Properties predicted by machine learning for known or invented materials (not calculations):

With ML-r2SCAN meta-GGA, we obtain for intermetallic Mn2Au3Nb (P-3m1) a ρλ of 16.5 ×10⁻¹⁶ Ω m². With ML-r2SCAN meta-GGA, we obtain for the lanthanum silver oxide La2AgO (Cmcm) a ρλ of 17.8 ×10⁻¹⁶ Ω m².